Within ML-r²SCAN+rVV10 with HSE06 band edges, a Sn(100)/corundum-structured In2O3(0001) stack is found to have an n-type barrier height of -0.49 eV.
Within ML-r²SCAN+rVV10 with HSE06 band edges, a Ti(0001)/LiTaO3(11−20) stack is found to have an n-type barrier height of 0.86 eV.
Within ML-r²SCAN+rVV10 with HSE06 band edges, CoAl(110) on CdF2(111) (fluorite structure) is found to have an n-type barrier height of 0.22 eV.
a Pt(111)/YAlO3(001) stack was studied in ML-r²SCAN+rVV10 with HSE06 band edges, where its n-type barrier height equals 4.23 eV.
an AgMg(110)/Mg-terminated KMgF3(001) stack was studied in ML-r²SCAN+rVV10 with HSE06 band edges, where its n-type barrier height equals 3.17 eV.
Within ML-r²SCAN+rVV10 with HSE06 band edges, NiAl(110) on ZnO(10−10) (wurtzite structure) is found to have an n-type barrier height of -0.05 eV.
Ti(0001) on KCl(110) (rock salt structure) was studied in ML-r²SCAN+rVV10 with HSE06 band edges, where its n-type barrier height equals 1.15 eV.
a Pt3Sn(111)/diamond-structured C(110) stack was studied in ML-r²SCAN+rVV10 with HSE06 band edges, where its n-type barrier height equals 4.10 eV.
Within ML-r²SCAN+rVV10 with HSE06 band edges, a Co(0001)/NaTaO3(120) stack is found to have an n-type barrier height of 0.29 eV.
Within ML-r²SCAN+rVV10 with HSE06 band edges, a La(111)/LaScO3(001) stack is found to have an n-type barrier height of 1.37 eV.
Ca(111) on Sr-ended SrHfO3(010) (orthorhombic perovskite structure) was studied in ML-r²SCAN+rVV10 with HSE06 band edges, where its n-type barrier height equals 1.10 eV.
Within ML-r²SCAN+rVV10 with HSE06 band edges, an Ir(001)/GaN(10−10) stack is found to have an n-type barrier height of 1.65 eV.
Within ML-r²SCAN+rVV10 with HSE06 band edges, an In(101)/LiCl(110) stack is found to have an n-type barrier height of 3.70 eV.
Within ML-r²SCAN+rVV10 with HSE06 band edges, Ti(0001) on PbO(001) (litharge structure) is found to have an n-type barrier height of 0.46 eV.
a Cd(0001)/BaSO4(001) stack was studied in ML-r²SCAN+rVV10 with HSE06 band edges, where its n-type barrier height equals 3.79 eV.
a V(110)/Sn-terminated CaSnO3(010) stack was studied in ML-r²SCAN+rVV10 with HSE06 band edges, where its n-type barrier height equals 0.52 eV.
Within ML-r²SCAN+rVV10 with HSE06 band edges, an Ir(001)/BeO(11−20) stack is found to have an n-type barrier height of 5.68 eV.
Within ML-r²SCAN+rVV10 with HSE06 band edges, a Sb(0001)/MoO3(100) stack is found to have an n-type barrier height of 0.42 eV.
Within ML-r²SCAN+rVV10 with HSE06 band edges, a Ni(111)/BaO(001) stack is found to have an n-type barrier height of 1.43 eV.
a Cd(0001)/BaO(110) stack was studied in ML-r²SCAN+rVV10 with HSE06 band edges, where its n-type barrier height equals 0.68 eV.
a Pb(111)/YVO4(110) stack was studied in ML-r²SCAN+rVV10 with HSE06 band edges, where its n-type barrier height equals 0.26 eV.
a Pd(111)/rutile-structured GeO2(101) stack was studied in ML-r²SCAN+rVV10 with HSE06 band edges, where its n-type barrier height equals 1.00 eV.
a Re(0001)/InTaO4(010) stack was studied in ML-r²SCAN+rVV10 with HSE06 band edges, where its n-type barrier height equals 1.56 eV.
a CuAu(101)/BaF2(110) stack was studied in ML-r²SCAN+rVV10 with HSE06 band edges, where its n-type barrier height equals 4.20 eV.